Within ML-r2SCAN, Mo1 Tc2 W1 in Fm-3m is found to have a density of 13.2 g/cm³.

Ag1 Au6 Co1 Pd5 Zr12 in R3m was studied in ML-r2SCAN, where its density equals 10.3 g/cm³.